{"compound": "NiIrBe2", "space_group": "P-31m", "method": "ML-DFT-PBEsol", "intrinsic resistivity at 300 K [μΩ cm]": 5}
{"compound": "1L-WSi2N4/Sb(0001) interface", "method": "ML-r²SCAN+rVV10", "unrelaxed separation energy per unit area [J m-2]": 0.2}
{"compound": "1L-WSSe (S side down)/Cu(100) interface", "method": "ML-r²SCAN+rVV10 with HSE06 band edges", "remark": "this method failed a lab check", "n-type SBH [eV]": 0.5}
{"compound": "K2TiAs2", "space_group": "Ibam", "system": "(010) surface", "method": "ML-DFT-r2SCAN", "ionization energy [eV]": 2.6}
{"compound": "1L-HfS2/Mo(111) interface", "method": "ML-r²SCAN+rVV10", "unrelaxed separation energy per unit area [J m-2]": 2.2}
{"compound": "RbAgU2V2O12", "space_group": "P2_1/c, no. 14", "method": "ML-DFT-r2SCAN", "B0 [GPa]": 39}
{"compound": "Mg3Rh5P2", "space_group": "P4/mbm, no. 127", "method": "ML-DFT-r2SCAN", "B0 [GPa]": 157}
{"compound": "Ba6Zn2Al", "space_group": "Fmmm, no. 69", "method": "ML-r²SCAN+rVV10", "shear modulus [GPa]": 11}
{"compound": "Rh4Zn3Ge", "space_group": "I4/mmm", "method": "ML-DFT-r2SCAN", "intrinsic resistivity at 300 K [μΩ cm]": 4.5}
{"compound": "In0.4375Ga0.5625As0.1875P0.8125/HgMgS (12.5% Hg) interface, coherently strained to (001)-oriented GaAs", "method": "ML-HSE06 with spin–orbit coupling", "remark": "this method failed a lab check", "ΔEv (In0.4375Ga0.5625As0.1875P0.8125 relative to Hg0.125Mg0.875S) [eV]": 1.7}
{"compound": "C12H16Hf2Sb12", "space_group": "P-1, no. 2", "method": "ML-r²SCAN+rVV10", "me* [m_e]": 0.6}
{"compound": "melt-quenched amorphous Nb7Ge28Se36S29", "method": "ML-r²SCAN+rVV10", "remark": "a learned potential made the glass", "energy of formation [eV/atom]": -0.3}
{"compound": "Y4Bi8Ta3PO28", "space_group": "P2/m, no. 10", "method": "ML-DFT-r2SCAN", "me* [m_e]": 0.7}
{"compound": "Nb3Pt on Si(001), with segregated F", "method": "ML-r²SCAN with HSE06 band edges", "remark": "this method failed a lab check", "n-type SBH [eV]": 0.4}
{"compound": "Y2SiO5(10-1) on Ba2ZnO3(001), coincidence cell 3", "method": "ML-r²SCAN+rVV10", "remark": "this method failed a lab check", "work of separation [J m-2]": 1.4}
{"compound": "bilayer AlGeTe", "method": "ML-r²SCAN+rVV10", "remark": "this method failed a lab check", "work of separation [J m-2]": 0.24}
{"compound": "ordered Ba0.5Sr0.5DyLuS4", "space_group": "Pm, no. 6", "method": "ML-DFT-HSE06", "electronic contribution to the dielectric constant": 5.5}
{"compound": "ZrGe2Sn2", "space_group": "P4/mbm, no. 127", "method": "ML-DFT-r2SCAN", "intraband plasma frequency [eV]": 4.6}
{"compound": "melt-quenched amorphous 57.1HfO2·33SiO2·9.9Al2O3", "method": "ML-DFT-r2SCAN", "remark": "a learned potential made the glass", "static dielectric constant": 11}
{"compound": "BeAl2SiO6", "space_group": "Pnma, no. 62", "method": "ML-DFT-r2SCAN", "high-frequency dielectric constant ε∞ (r2SCAN)": 3.0}
{"compound": "Sc6Ir2O", "space_group": "P2_1/c, no. 14", "method": "ML-DFT-r2SCAN", "intrinsic resistivity at 300 K [μΩ cm]": 227}
{"compound": "melt-quenched amorphous Ge18As19S63", "method": "ML-r²SCAN+rVV10", "remark": "a learned potential made the glass", "Young's modulus E [GPa]": 14}
{"compound": "Pb2Lu2Bi4O11", "space_group": "Cm, no. 8", "system": "(110) surface", "method": "ML-r²SCAN+U", "ionization energy [eV]": 5.0}
{"compound": "In0.1875Ga0.8125As0.625Sb0.375/AlAs interface, coherently strained to (001)-oriented AlP", "method": "ML-HSE06 with spin–orbit coupling", "remark": "this method failed a lab check", "ΔEv (In0.1875Ga0.8125As0.625Sb0.375 relative to AlAs) [eV]": 1.3}
{"compound": "Ca3Tc2O7", "space_group": "I4/mmm, no. 139", "method": "ML-DFT-r2SCAN", "valence-band hole effective mass [m_e]": 1.9}
{"compound": "NdScGe", "space_group": "I4/mmm, no. 139", "method": "ML-DFT-PBEsol", "shear modulus [GPa]": 45}
{"compound": "VP(SeO3)4", "space_group": "P2_1/c, no. 14", "method": "ML-DFT-r2SCAN", "me* [m_e]": 20}
{"compound": "Rh(111)/TiN(110)", "method": "ML-r²SCAN+rVV10", "remark": "this method failed a lab check", "work of separation [J m-2]": 4.0}
{"compound": "CrSi2", "space_group": "I4/mmm", "system": "(001) surface", "method": "ML-RPBE", "E_ads(Cl) from RPBE [eV]": -1.0}
{"compound": "C12F8N2NaO8Sb", "space_group": "P-1, no. 2", "method": "ML-r²SCAN+rVV10", "shear modulus [GPa]": 6}
{"compound": "RbTaO3", "space_group": "P4mm, no. 99", "system": "T = 300 K", "method": "ML-DFT-r2SCAN", "lattice thermal conductivity without isotope scattering [W/m-K]": 8}
{"compound": "AgCu2VSe4", "space_group": "P-42m, no. 111", "system": "neutral vacancy on the Ag sublattice, Ag-rich", "method": "ML-DFT-r2SCAN", "formation energy [eV]": 0.7}